ML estimates (not simulated directly):

With ML-r²SCAN+rVV10, we obtain for R-3m NaN3(01-12) on P21/c TaON(100) (remark: this method failed a lab check) a work of separation per unit area of 0.77 J m-2.

Calculations on the P4/nmm SrHCl(001)/P6_3mc SrS(10-10) [4H polytype] heterojunction with ML-r²SCAN+rVV10 with HSE06 band edges yield a valence band offset (SrHCl relative to SrS) of -1.28 eV.

Calculations on a Pmmn RuB2(110)/P-43m Cu3VS4(100) junction with ML-r²SCAN+rVV10 (remark: this method failed a lab check) yield a work of separation per unit area of 1.01 J m-2.

With ML-r²SCAN with HSE06 band edges, we obtain for a NiSi2/Ge(100) stack (remark: this method failed a lab check) an n-type SBH of 0.57 eV.

Calculations on a-Si-As (23 at.% As, balance Si) with ML-HSE06 (remark: a learned potential made the glass) yield an estimated electronic gap not counting tail states of 2.03 eV.

With ML-r²SCAN+rVV10, we obtain for a-Si-Al-B-O (cation ratio Si:Al:B = 90:6:4) (remark: a learned potential made the glass) a ΔE_form of -2.96 eV per atom.

Calculations on Sr3AlCuO2F8 (#21) with ML-HSE06 yield an optical dielectric constant of 2.62.

With ML-r²SCAN, we obtain for amorphous tin gallium phosphorus oxide (Sn0.54Ga0.27P0.19O1.96) (remark: a learned potential made the glass) a DC dielectric constant of 11.4.

Calculations on a neutral vacant oxygen site in CuV2O6 (#60) (oxygen-rich environment) with ML-r²SCAN yield a defect formation energy of 2.34 eV.

With ML-r²SCAN+rVV10, we obtain for the CuZn(110)/ML ZrS3 contact an unrelaxed interfacial cleavage energy of 0.69 J m-2.

Calculations on MgHg2Te3 (Cc) with ML-HSE06 yield an optical dielectric constant of 8.5.

Calculations on an YB2/Ge(110) stack with ML-r²SCAN with HSE06 band edges (remark: this method failed a lab check) yield an n-type SBH of 0.54 eV.

With ML-r²SCAN, we obtain for the (111) surface of CaHgGe2B4N8 (P-1) a VBM depth below vacuum of 5.07 eV.

Calculations on crystalline HfV on amorphous ZrO2 with ML-r²SCAN (remark: a learned potential made the glass; this method failed a lab check) yield an effective work function of the metal on the dielectric of 3.60 eV.

With ML-r²SCAN+rVV10, we obtain for the (101) face of GaAlAsP (#25) a surface formation energy of 1.15 J m-2.

Calculations on B/Ni site exchange in Ni20InB14 (#225) (charge: 0) with ML-r²SCAN yield a ΔE for site exchange of a nearby atom pair of 2.08 eV.